crystal & space group & functional & result \\
\hline
Li2O2 & Pnma, No. 62 & ML-r2SCAN, quasi-harmonic to first order & mean linear thermal expansion at 300 K by r2SCAN 26 10⁻⁶/K \\
Cu3Pd2Pt3C2 & Pmma, No. 51 & ML-r2SCAN meta-GGA & mean linear thermal expansion at 300 K 10 ppm/K \\
Sr3LaBi3 & P2_13, No. 198 & ML-r2SCAN+rVV10 & mean linear thermal expansion at 300 K 15 ppm/K \\
TiVP & P-62m, No. 189 & ML-r2SCAN meta-GGA & mean linear thermal expansion at 300 K 8 ppm/K \\
ReIrAlCu2 & I4mm, No. 107 & ML-r2SCAN, quasi-harmonic to first order & mean linear thermal expansion at 300 K by r2SCAN 9 10⁻⁶/K \\
Ta5W2C5 & I4/mmm, No. 139 & ML-r2SCAN meta-GGA & mean linear thermal expansion at 300 K 5 ppm/K \\
CdRu2PbO6 & P2/c, No. 13 & ML-r2SCAN meta-GGA & mean linear thermal expansion at 300 K 7 ppm/K \\
Ga2SiTe & I-42d, No. 122 & ML-r2SCAN meta-GGA & mean linear thermal expansion at 300 K 8 ppm/K \\
LiAg2AsTeS3 & Pmn2_1, No. 31 & ML-r2SCAN, quasi-harmonic to first order & mean linear thermal expansion at 300 K by r2SCAN 14 10⁻⁶/K \\
Cs4LiAlTlSb7As2 & P222 & ML-r2SCAN+rVV10, quasi-harmonic to first order & mean linear thermal expansion at 300 K by r2SCAN 24 10⁻⁶/K \\
Mg3CrRu2 & Pmmm & ML-r2SCAN, quasi-harmonic to first order & mean linear thermal expansion at 300 K by r2SCAN 12 10⁻⁶/K \\
O2Er2Ga2InAl & Pmm2, No. 25 & ML-r2SCAN, quasi-harmonic to first order & mean linear thermal expansion at 300 K by r2SCAN 13 10⁻⁶/K \\
Mg3B2N4 & P2_1/c, No. 14 & ML-r2SCAN, quasi-harmonic to first order & mean linear thermal expansion at 300 K by r2SCAN 8 10⁻⁶/K \\
Rh7Ni4Al5 & P-43m & ML-r2SCAN, quasi-harmonic to first order & mean linear thermal expansion at 300 K by r2SCAN 10 10⁻⁶/K \\
Y2Mg2O5 & P-1, No. 2 & ML-r2SCAN, quasi-harmonic to first order & mean linear thermal expansion at 300 K by r2SCAN 9 10⁻⁶/K \\
Ca2NiWO6 & Fm-3m, No. 225 & ML-r2SCAN+U & mean linear thermal expansion at 300 K 10 ppm/K \\
Hf2Ni2Ru4Fe & I4/mmm & ML-r2SCAN, quasi-harmonic to first order & mean linear thermal expansion at 300 K by r2SCAN 8 10⁻⁶/K \\
ErNi5Y2 & Immm, No. 71 & ML-r2SCAN, quasi-harmonic to first order & mean linear thermal expansion at 300 K by r2SCAN 12 10⁻⁶/K \\
BIn3N2 & P6_3/mmc, No. 194 & ML-r2SCAN, quasi-harmonic to first order & mean linear thermal expansion at 300 K by r2SCAN 14 10⁻⁶/K \\
Mn2GaC & P6_3/mmc, No. 194 & ML-r2SCAN, quasi-harmonic to first order & mean linear thermal expansion at 300 K by r2SCAN 11 10⁻⁶/K \\
CoZr & P4/mmm, No. 123 & ML-r2SCAN meta-GGA & mean linear thermal expansion at 300 K 8 ppm/K \\
CrInMoS3 & F-43m, No. 216 & ML-r2SCAN meta-GGA & mean linear thermal expansion at 300 K 14 ppm/K \\
Er4Ag3La4C2 & P-3m1, No. 164 & ML-r2SCAN, quasi-harmonic to first order & mean linear thermal expansion at 300 K by r2SCAN 11 10⁻⁶/K \\
CaFe2O4 & Cmc21 & ML-r2SCAN+U & mean linear thermal expansion at 300 K 9 ppm/K \\
RbUO3Cl & P2_1/m, No. 11 & ML-r2SCAN meta-GGA & mean linear thermal expansion at 300 K 20 ppm/K \\
TiTaWSb & Pmmm, No. 47 & ML-r2SCAN, quasi-harmonic to first order & mean linear thermal expansion at 300 K by r2SCAN 7 10⁻⁶/K \\
Sr4OI6 & P321, No. 150 & ML-r2SCAN meta-GGA & mean linear thermal expansion at 300 K 21 ppm/K \\
BaLa2O2 & Cm & ML-r2SCAN meta-GGA & mean linear thermal expansion at 300 K 13 ppm/K \\
CdB2O4 & I-4, No. 82 & ML-r2SCAN, quasi-harmonic to first order & mean linear thermal expansion at 300 K by r2SCAN 5 10⁻⁶/K \\
Zn4Be3Ti3O13 & P-43n, No. 218 & ML-r2SCAN, quasi-harmonic to first order & mean linear thermal expansion at 300 K by r2SCAN 3 10⁻⁶/K \\
MoGa3 & P-6m2 & ML-r2SCAN meta-GGA & mean linear thermal expansion at 300 K 11 ppm/K \\
Sr3Al2CdSe6S & P3, No. 143 & ML-r2SCAN, quasi-harmonic to first order & mean linear thermal expansion at 300 K by r2SCAN 15 10⁻⁶/K \\